Compound; Symmetry; System; Theory; Remark; Electron affinity [eV]
CuSb2; P21/c; (100) surface, from the bulk band edges; ML-r²SCAN; -; 4.0
Sr₂NiO₂(CO₃); I4/m; (101)-oriented surface, from the bulk band edges; ML-r²SCAN; -; 1.7
ringwoodite (Mg₂SiO₄); -; (110)-oriented surface, from the bulk band edges; ML-r2SCAN+U; -; 0.7
(103)-oriented Li₃AsSe₄ surface; I4̄2m; from the bulk band edges; ML-r²SCAN; -; 4.4
(010)-oriented Ca₂MgN₂ surface; Ibam; from the bulk band edges; ML-HSE; -; 0.6
(010)-oriented Dy₆Ge₄O₁₇ surface; P2/c; from the bulk band edges; ML-r²SCAN; 4f levels left out; 2.6
Ag4FeGe2S7; C2; (110) surface, from the bulk band edges; ML-HSE; -; 4.5
(010)-oriented Ba₆Ga₃Bi₃S₅O₁₀ surface; C2/c; from the bulk band edges; ML-r2SCAN+rVV10; -; 1.9